Machine-learning estimates, not calculations

According to surrogate r2SCAN+rVV10, the SrHg(100)/AgLaOS(001) interface (remark: this method failed a lab check: work of separation) has a W_sep of 2.3 J m⁻².
According to surrogate r2SCAN+rVV10, Sn(100) on YSi(111) (CrB structure) (remark: this method has passed no lab check, and failed one on pairs that react) has a W_sep of 1.5 J m⁻².
At the surrogate r2SCAN+rVV10 level, the Ni3Sn4(001)/Na2Se(111) interface (remark: this method failed a lab check: work of separation) shows a W_sep of 0.4 J m⁻².
According to surrogate r2SCAN+rVV10, I4/mmm ZrH2(101) on Fm-3m InTe(100) has a W_sep of 1 J m⁻².
According to surrogate r2SCAN+rVV10, the PrCd(100)/Sr3Sn2O7(100) interface (remark: this method failed a lab check: work of separation) has a W_sep of 1.3 J m⁻².
At the surrogate r2SCAN+rVV10 level, the TiSe(10-10)/Ti3AlN(100) interface shows a W_sep of 1.9 J m⁻².
At the surrogate r2SCAN+rVV10 level, the TiB(101)/Au(111) interface shows a W_sep of 4.1 J m⁻².
At the surrogate r2SCAN+rVV10 level, the SnO2(100)/SiO2(001) (I-42d) interface shows a W_sep of 1.5 J m⁻².
According to surrogate r2SCAN+rVV10, Fd-3m ZrMo2(100) on P-62m Pd2Ge(10-10) has a W_sep of 4.3 J m⁻².
According to surrogate r2SCAN+rVV10, the δ-NbN(100)/BaPd(010) interface has a W_sep of 1 J m⁻².
At the surrogate r2SCAN+rVV10 level, Im-3m W(110) on I4/mmm Sr2TiO4(110) (remark: this method failed a lab check: work of separation) shows a W_sep of 1.5 J m⁻².
At the surrogate r2SCAN+rVV10 level, the HfGe2(010)/Bi2SiO5(110) interface (remark: this method failed a lab check: work of separation) shows a W_sep of 1.8 J m⁻².
According to surrogate r2SCAN+rVV10, the tetragonal MoO2(001)/TmOI(001) interface (remark: this method failed a lab check: work of separation) has a W_sep of 0.6 J m⁻².
According to surrogate r2SCAN+rVV10, AgMg(110) on Ta-ended TaN(0001) (tungsten carbide structure) (remark: this method has passed no lab check, and failed one on pairs that react) has a W_sep of 3.5 J m⁻².
At the surrogate r2SCAN+rVV10 level, the Fe3C(110)/HgIn(10-14) interface shows a W_sep of 1.8 J m⁻².
According to surrogate r2SCAN+rVV10, the Pt2Si3(10-10)/LiBr(100) interface (remark: this method failed a lab check: work of separation) has a W_sep of 0.4 J m⁻².